Estimates, from a fitted model

For each compound: ML-estimated electron affinity EA [eV]; ML-estimated band gap [eV]
PbI4 4.2 1.64
AuI3 4.7 1.00
SnLiP 3.5 0.90
Cs2AgC3S3N3 2.0 3.91
CuRb 1.9 2.09
Bi2FeSe2BrCl4 4.5 1.46